Crystal & Method & Remark & Threshold shift [V] \\
\hline
amorphous SiO$_2$/HfO$_2$ gate stack with 75% B–25% Ag oxide dipole layer & ML-DFT-r2SCAN & a learned potential made the glass; this method failed a lab check; the HfO2 is largely crystalline & -0.62 \\
amorphous SiO$_2$/HfO$_2$ gate stack with 75% Ga–25% Be oxide dipole layer & ML-DFT-r2SCAN & a learned potential made the glass; this method failed a lab check; the HfO2 is largely crystalline & 0.13 \\